Estimated by a model fitted to DFT

- cubic TmMg(110)/hexagonal BaAg5(10-10) interface: surrogate r2SCAN+rVV10 work of separation 2.08 J/m²
- NiAl(110)/Sr-ended SrHfO3(101) interface: surrogate r2SCAN+rVV10 (remark: this method failed a lab check: a work of adhesion's change between two substrates) work of separation 1.31 J/m²
- rhombohedral RbHoSe2(10-14)/hexagonal BeO(10-10) interface: surrogate r2SCAN+rVV10 work of separation 0.73 J/m²
- Hf(0001)/Mo2N(101) interface: surrogate r2SCAN+rVV10 (remark: this method has passed no lab check, and failed one on pairs that react) work of separation 4.8 J/m²
- Sr(111)/Mo2C(110) interface: surrogate r2SCAN+rVV10 (remark: this method has passed no lab check, and failed one on pairs that react) work of separation 2.26 J/m²
- Ca(001)/Ti-ended Ti2AlN(0001) interface: surrogate r2SCAN+rVV10 (remark: this method has passed no lab check, and failed one on pairs that react) work of separation 2.25 J/m²
- R-3m SrZrN2(10-14) on F-43m BAs(100): surrogate r2SCAN+rVV10 work of separation 2.78 J/m²
- cubic LaRu2(100)/cubic Ge(100) interface: surrogate r2SCAN+rVV10 (remark: this method failed a lab check: work of separation) work of separation 2.93 J/m²